Estimates, from a fitted model

# ML-estimated bulk modulus [GPa]; ML-estimated room-temperature thermal conductivity [W/m·K]; ML-estimated shear modulus [gigapascals]
Ca0.8924Ni0.0776Ti0.52Si1.5O5: 136, 2.6, 65
In0.539Nb3Te3.95S0.05: 74, 1.5, 35.7
MnNa2Te2As2Se4: 24.3, 0.75, 10.7
Sr2P: 36.8, 5.8, 17.8
Ba1.9Pb0.1Cu3Se2O2: 63, 1.3, 30.9
Ta0.1W0.9B: 358, 36, 219
Ba3Li3Sb2P: 33.1, 1.5, 24.5
TiS2O4: 34.3, 2.5, 24.0
NH4Ho4O6Br: 90, 1.7, 43.3
Fe1.49Mg0.51SiO4: 138, 2.8, 59
AlAg3Er: 92, 25, 35.9
Zn2.92Ce0.08P2: 73, 3.2, 35.7
Re2Cl: 119, 15, 54
TaLiSe3: 41.8, 1.1, 19.9
barium nickel pyrophosphate: 61, 2.4, 38.2
Sr3Y3Cs3Si12O22: 71, 2.1, 41.0
CSe: 6.6, 6.1, 3.92
TaFe1.23Te2.85S0.15: 37.5, 1.7, 20.4
CoCl2O6: 23.1, 2.3, 13.8
Zn3In2Ge3O12: 153, 4.7, 61
Fe0.585Ga2.34Ca0.081Mg0.069Al1.9Si3O12: 171, 4.3, 77
Mn2Os2O7: 174, 5.5, 75
SnCr2O4: 129, 3.6, 59
cubic aluminum monoxide (F-43m): 140, 28, 66
MoPd4 (Im-3m): 209, 24, 76
MnSrH9: 32.3, 2.2, 23.7
Nb2MnGd6Cl2O20: 113, 1.9, 44.6
Ag6Al3Sb2P3: 73, 6.0, 25.3
triclinic NaBGe3O8 (P-1): 78, 2.7, 43.3
GaInS4Sr: 38.9, 1.4, 21.6
As2WS5: 16.3, 2.3, 12.5
tetragonal CeGe2Te2 (I4/mmm): 50.1, 3.5, 27.2